Surrogate-model predictions

ML-estimated HSE gives the Zr_Hf–H_i center in monoclinic hafnium oxide (remark: shallow levels aren't counted) a (1-/1+) thermodynamic transition level below the conduction band edge of 1.69 eV.